Estimates for ideal, clean interfaces

| formula | method | remark | result |
|---|---|---|---|
| R-3m Sb(01-15) on P42/mnm TiO2(100) | surrogate r2SCAN+rVV10 | this method failed a lab check: work of separation | ideal work of separation (W_sep) 0.26 J m⁻² |
| R-3m NaLuS2 (10-14) on a Fddd Sc2Te3 (001) substrate | surrogate r2SCAN+rVV10 | - | ideal work of separation (W_sep) 0.49 J m⁻² |
| R-3m CdCN2 (01-12) on a P-4m2 Si3Ge (110) [diamond structure (100)] substrate | surrogate r2SCAN+rVV10 | - | ideal work of separation (W_sep) 1.32 J m⁻² |
| Fm-3m Ca (110) on a Cmcm CrB (010) substrate | surrogate r2SCAN+rVV10 | - | ideal work of separation (W_sep) 2.27 J m⁻² |
| R-3m LiRhO2 (0001) on a C2/m Sc2Si2O7 (110) substrate | surrogate r2SCAN+rVV10 | - | ideal work of separation (W_sep) 0.85 J m⁻² |
| Pmc21 AlGaN2 (100) [wurtzite (11-20)] on a F-43m CdSe (110) substrate | surrogate r2SCAN+rVV10 | - | ideal work of separation (W_sep) 0.69 J m⁻² |
| Pm-3m TmTl (100) on a P4/nmm CaHCl (001) substrate | surrogate r2SCAN+rVV10 | this method failed a lab check: work of separation | ideal work of separation (W_sep) 0.75 J m⁻² |
| P63/mmc Ti2AlN (0001) on an Imm2 Cu2SnTe3 (010) substrate | surrogate r2SCAN+rVV10 | - | ideal work of separation (W_sep) 2.77 J m⁻² |
| Fm-3m Al (110) on an I4/m Nb21S8 (110) substrate | surrogate r2SCAN+rVV10 | - | ideal work of separation (W_sep) 3.82 J m⁻² |
| I41/amd YVO4 (100) on a P-3m1 SrMg2N2 (0001) substrate | surrogate r2SCAN+rVV10 | - | ideal work of separation (W_sep) 0.86 J m⁻² |
| P41212 SiO2(001) on I4/mmm Ba2PbO4(001) | surrogate r2SCAN+rVV10 | - | ideal work of separation (W_sep) 1.78 J m⁻² |
| P6/mmm LaGa2 (0001) on a P63/mmc Pm (0001) substrate | surrogate r2SCAN+rVV10 | - | ideal work of separation (W_sep) 2.59 J m⁻² |
| I-42d AgInSe2 (101) on a R-3 ZnPtF6 (01-12) substrate | surrogate r2SCAN+rVV10 | - | ideal work of separation (W_sep) 0.44 J m⁻² |
| P63/mmc Ti3AlC2(0001) on I41md NbAs(103) | surrogate r2SCAN+rVV10 | - | ideal work of separation (W_sep) 3.67 J m⁻² |
| Pm-3m Ti3AlN (110) on a P6/mmm BaAg5 (0001) substrate | surrogate r2SCAN+rVV10 | - | ideal work of separation (W_sep) 2.61 J m⁻² |
| P63/mmc Tl (0001) on an I-42d SiO2 (001) substrate | surrogate r2SCAN+rVV10 | this method failed a lab check: work of separation | ideal work of separation (W_sep) 0.72 J m⁻² |
| Fm-3m CeO2 (111) on a Fm-3m NaF (100) substrate | surrogate r2SCAN+rVV10 | - | ideal work of separation (W_sep) 0.49 J m⁻² |
| P-3m1 Ag2F (10-10) on a F-43m AlAs (100) substrate | surrogate r2SCAN+rVV10 | this method failed a lab check: work of separation | ideal work of separation (W_sep) 2.7 J m⁻² |
| P4/mmm MnIr (110) on a P63/mmc NiSb (10-11) substrate | surrogate r2SCAN+rVV10 | - | ideal work of separation (W_sep) 3.5 J m⁻² |
| La(111) on TiO2(100) (rutile structure) | surrogate r2SCAN+rVV10 | this method failed a lab check: a work of adhesion's change between two substrates | separation work 2.06 J m⁻² |
| P-62m Pd2Ge (11-21) on a Fd-3m LiZn (111) substrate | surrogate r2SCAN+rVV10 | - | ideal work of separation (W_sep) 1.98 J m⁻² |
| P-6m2 WC(10-11) on P21/c LaTaO4(100) | surrogate r2SCAN+rVV10 | this method failed a lab check: work of separation | ideal work of separation (W_sep) 2.35 J m⁻² |
| R-3m NaTmS2 (10-14) on a P4/nmm SrTiN2 (001) substrate | surrogate r2SCAN+rVV10 | - | ideal work of separation (W_sep) 1.34 J m⁻² |
| P63/mmc Zr2InN (0001) on a P63mc MoN (11-20) substrate | surrogate r2SCAN+rVV10 | - | ideal work of separation (W_sep) 4.51 J m⁻² |
| Pm-3m TbZn(110) on P3121 Te(10-10) | surrogate r2SCAN+rVV10 | this method failed a lab check: work of separation | ideal work of separation (W_sep) 2.25 J m⁻² |
| WC-ended ζ-Fe2N-type W2C (110)–Cd (0001) interface | surrogate r2SCAN+rVV10 | this method has passed no lab check, and failed one on pairs that react | separation work 2.05 J m⁻² |
| Im-3m Fe (100) on a P4/mmm TiAlN2 (001) [rock salt (100)] substrate | surrogate r2SCAN+rVV10 | - | ideal work of separation (W_sep) 4.97 J m⁻² |
| Pm-3m ScRh3 (100) on a P42/mnm IrO2 (110) substrate | surrogate r2SCAN+rVV10 | - | ideal work of separation (W_sep) 3.89 J m⁻² |
| Pm-3m Ti3InN(100) on I4/m Nb4N5(001) | surrogate r2SCAN+rVV10 | - | ideal work of separation (W_sep) 5.59 J m⁻² |
| P63/mmc Ru(10-11) on Fd-3m LaNi2(111) | surrogate r2SCAN+rVV10 | - | ideal work of separation (W_sep) 3.57 J m⁻² |
| FeB-type ZrSi (111)–AgMg (110) interface | surrogate r2SCAN+rVV10 | this method has passed no lab check, and failed one on pairs that react | separation work 2.08 J m⁻² |
| R-3m CuGaO2 (01-12) on a Pm-3m Ca3SnO (110) substrate | surrogate r2SCAN+rVV10 | - | ideal work of separation (W_sep) 1.09 J m⁻² |